# A fitted model's guesses for known or invented materials (not first-principles results)

1. TiAg5Mg4 (Pmmm): ML-r²SCAN shear modulus 30.9 GPa
2. Sc4MgNi (F-43m): ML-r²SCAN estimated band gap 0.00 eV
3. alpha-pentalithium aluminate, Ni substituting for Li (NiLi): ML-r2SCAN with HSE06 band edges (remark: further charges may be stable) transition level above valence band (+1/0) 3.78 eV
4. NaLi3Mo3WO14 (Pnma): ML-GW (G0W0@r2SCAN) estimated band gap 6.40 eV
5. Ti2Fe35B20O7 (P-6): ML-r²SCAN estimated band gap 0.00 eV
6. Y2ZnS4 (Pnma), interstitial H atom (H_i), at the defect's most favorable μ limit: ML-r2SCAN with HSE06 band edges (remark: further charges may be stable) formation energy with Fermi level in mid gap 1.42 eV
7. CdSe/Cd0.3125Mg0.6875Se0.875Te0.125 heterojunction grown on GaSb(110): ML-HSE06 with spin–orbit coupling (remark: this method failed a lab check) hole barrier from the first layer into the second 0.23 eV
8. a-(Ga2O3)0.586(Bi2O3)0.138(TiO2)0.19(ZnO)0.086: ML-r2SCAN+rVV10 (remark: a learned potential made the glass) density 5.74 g/cm³
9. CaZrO3/NaSbO3 heterojunction grown on KTa0.5Sb0.5O3(001): an ML model of a dielectric-dependent hybrid with spin–orbit coupling (remark: this method failed a lab check) electron barrier from the first layer into the second -3.49 eV
10. bilayer ThTe2: ML-r2SCAN+rVV10 (remark: this method failed a lab check) work of separation 0.255 J/m²
11. hexagonal YGa2(0001) with an orthorhombic RuAs2(010) overlayer: ML-r2SCAN+rVV10 (remark: this method failed a lab check) work of separation 2.81 J/m²
12. VWRhIr5(112) surface (P4/mmm): ML-RPBE adsorption energy of H by RPBE -0.50 eV
13. InP/In0.375Al0.625As0.8125P0.1875 heterojunction grown on InP(001): ML-HSE06 with spin–orbit coupling (remark: this method failed a lab check) hole barrier from the first layer into the second -0.14 eV
14. PdBi2/1L h-BN junction: ML-r2SCAN+rVV10 unrelaxed work of separation 0.27 J/m²
15. a-O79H21 (2.482 g/cc): ML-r2SCAN+rVV10 (remark: a learned potential made the glass) formation energy -0.60 eV/atom
16. Pt(111) on top of olivine-structured BeAl2O4(100): ML-r2SCAN+rVV10 with HSE06 band edges electron barrier 5.93 eV
17. KHCl2 (P2_1/m): ML-HSE06, on the structure from r2SCANh electronic permittivity in HSE06 2.30
18. ZrBi on N-terminated diamond(001): ML-r²SCAN interface energy 1.93 J/m²
19. Ag4Sn2IrRhCl18 (P-1): ML-r2SCAN+rVV10 mean electron mass 2.60 m_e
20. apatite-type Sr10(PO4)6S, neutral O vacancy (VO), under oxygen-rich conditions: ML-r²SCAN defect formation energy 4.95 eV
21. Sr2Hf5N8 (C2/m), (20-1) surface: ML-r²SCAN ionization energy 3.70 eV
22. rhombohedral LaCuO2(01-12) with a tetragonal BiOBr(001) overlayer: ML-r2SCAN+rVV10 (remark: this method failed a lab check) work of separation 0.33 J/m²
23. PdSb2 (Pa-3), (100) surface: ML-r2SCAN+rVV10 surface energy 0.84 J/m2
24. ZnZrO3 (R-3), Zn and Zr on each other's sites, charge: 0: ML-r2SCAN+U energy to exchange two nearby atoms 0.77 eV
25. a-(SiO2)0.72(Al2O3)0.143(SrO)0.137: ML-r²SCAN (remark: a learned potential made the glass) formation energy -3.04 eV/atom
26. Al3V4GaO16 (I4_1/a), neutral O vacancy (Vac_O), under oxygen-rich conditions: ML-r²SCAN defect formation energy 3.78 eV
27. Ca8MgPt2 (C2/m): ML-r²SCAN shear modulus 11.5 GPa
28. Mg3Se2O (Cc), Ni on Mg's site: an ML model of the study of a defect (r2SCAN+rVV10, against HSE06's band edges) (remark: further charges may be stable) defect's formation energy in mid-gap, under the growth that favours it 0.95 eV
29. CrV2O6 (P-1): ML-r2SCAN+U mean electron mass 5.8 m_e
30. Y17Ir6ScIn36 (P1): ML-r2SCANh estimated band gap 0.00 eV
31. amorphous Ge23Sb6Te71: ML-r2SCAN+D3 (remark: a learned potential made the glass) formation energy 0.07 eV/atom
32. LaPu2O6 (P-3m1): ML-r2SCAN+rVV10 energy of formation -3.56 eV/atom